Estimates, from a fitted model

# ML-estimated Debye temperature [K]; ML-estimated highest optical mode frequency [THz]
Rh2Ba3H12 = 254, 56.0
Ag0.95Na0.05I = 109, 4.38
Fe2BaI9 = 112, 6.26
Pt2Ti = 309, 6.30
Ag2TiIn = 222, 5.57
BiIn3Ba (P212121, No. 19) = 150, 4.11
ScPFe = 507, 11.9
Ru2SnLu = 338, 6.55
Bi2AuSr = 145, 3.67
Mg2As0.9P1.1O7 = 606, 36.3
HfAg2Te3 = 147, 5.37
Pb2PtCu = 166, 5.36
MoSn3Ti12C10 = 627, 20.8
ZrIn0.1Sn0.9Pd2 = 216, 5.62
Mn2P2S = 483, 14.0
Fe5B2.5P0.5 (I4/mcm, No. 140) = 590, 19.7
Ni2LaB2N = 460, 28.0
IrAl3Eu2 = 244, 9.23
Ge2Sn2Tb = 242, 6.32
CePd0.05Os3.95P12 (Im-3) = 496, 15.5
Zr5Ge2.2Ru0.8 = 314, 8.15
CdMgSi2As4 = 297, 12.1
Al3Si = 433, 10.3
H2Ti2Sb2Rh = 295, 30.1